A fitted model's guesses (not simulated directly).

Within ML-r²SCAN+rVV10, the KZnF$_3$(110)/PdCoO$_2$(01$\bar{1}$2) interface (remark: this method failed a lab check) is found to have a work of separation of 0.92 J/m².
Within ML-r²SCAN+rVV10, the SrMg$_2$Bi$_2$(0001)/SiC$_2$N$_4$(110) interface (remark: this method failed a lab check) is found to have a work of separation of 0.50 J/m².
Within ML-r²SCAN+rVV10, the Hf$_2$Si(001)/CaHI(001) interface (remark: this method failed a lab check) is found to have a work of separation of 0.60 J/m².
Within ML-r²SCAN+rVV10, Pbca PdSe2(001) on P2/c MgWO4(010) (remark: this method failed a lab check) is found to have a work of separation of 0.40 J/m².